Estimates for ideal, clean interfaces

| crystal | theory | work of separation [J/m^2] |
|---|---|---|
| KNdTe$_{2}$(10-14) grown on SiO$_{2}$(101) [I-42d] | estimated r2SCAN+rVV10 | 1.58 |